Surrogate-model predictions

* hexagonal YSi2(10-11)/NaI(110) stack: estimated r2SCAN+rVV10 (remark: this method failed a lab check: work of separation) work per unit area to separate the interface into two free surfaces 0.36 J/m2
* MgCu2(111)/AlGaN2(100) [wurtzite (11-20)] stack: estimated r2SCAN+rVV10 (remark: this method failed a lab check: work of separation) work per unit area to separate the interface into two free surfaces 1.82 J/m2
* F-43m InP(110) on Pnma LaYO3(001): estimated r2SCAN+rVV10 work per unit area to separate the interface into two free surfaces 1.42 J/m2
* P21/m In6S7(101) on R-3m TlErS2(0001): estimated r2SCAN+rVV10 work per unit area to separate the interface into two free surfaces 0.3 J/m2
* Pm-3m YZn(100) on I41/a SrZnF4(001): estimated r2SCAN+rVV10 (remark: this method failed a lab check: work of separation) work per unit area to separate the interface into two free surfaces 1.7 J/m2
* KYS2(0001)/CaH2(001) stack: estimated r2SCAN+rVV10 work per unit area to separate the interface into two free surfaces 0.25 J/m2
* Ag(110)/LuPd(111) stack: estimated r2SCAN+rVV10 work per unit area to separate the interface into two free surfaces 2.62 J/m2
* Hf(10-11)/TaO2(100) stack: estimated r2SCAN+rVV10 work per unit area to separate the interface into two free surfaces 2.83 J/m2
* Rh(110)/Sr4P2O(001) stack: estimated r2SCAN+rVV10 (remark: this method failed a lab check: work of separation) work per unit area to separate the interface into two free surfaces 2.28 J/m2
* IrGe(001)/AgAlSe2(103) stack: estimated r2SCAN+rVV10 (remark: this method failed a lab check: work of separation) work per unit area to separate the interface into two free surfaces 1.6 J/m2
* Ir(110)/Ru(0001) stack: estimated r2SCAN+rVV10 work per unit area to separate the interface into two free surfaces 5.23 J/m2
* SrAg5(10-10)/CaO2(001) stack: estimated r2SCAN+rVV10 (remark: this method failed a lab check: work of separation) work per unit area to separate the interface into two free surfaces 2.78 J/m2
* P63/mcm Hf5Ge3(10-10) on Pm-3m NdHg(110): estimated r2SCAN+rVV10 work per unit area to separate the interface into two free surfaces 2.78 J/m2
* Be(0001) on Al-ended Ti2AlC(0001) (211 MAX structure): estimated r2SCAN+rVV10 (remark: this method has passed no lab check, and failed one on pairs that react) reversible work per unit area to separate the interface into two free surfaces 2.48 J/m2
* NbAs(001)/Ti2O3(0001) stack: estimated r2SCAN+rVV10 work per unit area to separate the interface into two free surfaces 2.37 J/m2
* MnPt(101)/ThOSe(001) stack: estimated r2SCAN+rVV10 (remark: this method failed a lab check: work of separation) work per unit area to separate the interface into two free surfaces 1.03 J/m2
* I4/mmm MoSi2(001) on P-3m1 CaI2(0001): estimated r2SCAN+rVV10 (remark: this method failed a lab check: work of separation) work per unit area to separate the interface into two free surfaces 0.34 J/m2
* I-42d AgAlTe2(110) on F-43m ErNiSb(110): estimated r2SCAN+rVV10 work per unit area to separate the interface into two free surfaces 1.42 J/m2
* Mo5Si3(110)/AlInP2(100) [zincblende (110)] stack: estimated r2SCAN+rVV10 (remark: this method failed a lab check: work of separation) work per unit area to separate the interface into two free surfaces 2.61 J/m2
* TaIr3(110)/K2Se(111) stack: estimated r2SCAN+rVV10 (remark: this method failed a lab check: work of separation) work per unit area to separate the interface into two free surfaces 0.87 J/m2
* Fd-3m Lu2Sn2O7(110) on Fm-3m GeTe(110): estimated r2SCAN+rVV10 work per unit area to separate the interface into two free surfaces 0.66 J/m2
* Pd(111)/Al2Ge2O7(11-1) stack: estimated r2SCAN+rVV10 (remark: this method failed a lab check: work of separation) work per unit area to separate the interface into two free surfaces 1.05 J/m2
* HoTl(110)/Mg(10-10) stack: estimated r2SCAN+rVV10 work per unit area to separate the interface into two free surfaces 1.57 J/m2
* Cr5B3(001)/LaRu2(100) stack: estimated r2SCAN+rVV10 work per unit area to separate the interface into two free surfaces 4.66 J/m2